Machine-learning estimates, not calculations

zinc-blende GaAs (F-43m), Nb on Ga's site next to Se on As's site by ML-predicted HSE06 hybrid DFT (remark: shallow levels aren't counted) → double donor level (2+/+) above Ev 0.16 eV
zircon (ZrSiO4), nearest-neighbor V_O–Ti_Si pair by surrogate HSE06 hybrid DFT (remark: shallow levels aren't counted) → acceptor level (0/−) above Ev 4.76 eV